Estimates for ideal, clean interfaces

According to estimated r2SCAN+rVV10, Im-3m Cs(110) on Fm-3m ThO2(110) (remark: this method failed a lab check: work of separation) has a work of interfacial separation of 0.43 J/m².